Q: What does ML-r²SCAN give for Al3W2V (P4/mmm)?
A: The Young's modulus E is 221 GPa.

Q: What does ML-r²SCAN give for Sc2Sr3P4 (C2/c)?
A: The Young's modulus E is 58 GPa.

Q: What does ML-r²SCAN give for Nb7Ti2N10 (Pm)?
A: The Young's modulus E is 466 GPa.

Q: What does ML-r²SCAN give for Yb2Au3Ta5 (Cmc21)?
A: The Young's modulus E is 130 GPa.

Task: estimate the ML-r2SCAN+U result for BiNiCaF7 (Cc).
Answer: Young's modulus E 65 GPa

Q: What does ML-r²SCAN give for AlNd3O6 (Cmc21)?
A: The Young's modulus E is 155 GPa.

Q: What does ML-r²SCAN give for MnU2 (Pnma)?
A: The Young's modulus E is 140 GPa.

Task: estimate the ML-r2SCAN+rVV10 result for Sc5BSn4 (I4/m).
Answer: Young's modulus E 102 GPa

Task: estimate the ML-r²SCAN result for Zr3Sc3B4 (Amm2).
Answer: Young's modulus E 206 GPa

Q: What does ML-r2SCAN+rVV10 give for Zn4Al2Te5 (I41/amd)?
A: The Young's modulus E is 61 GPa.

Task: estimate the ML-r²SCAN result for Ni4Ga7AlMn2 (P2/m).
Answer: Young's modulus E 149 GPa

Q: What does ML-r²SCAN give for CaZr4N3 (P63/mmc)?
A: The Young's modulus E is 213 GPa.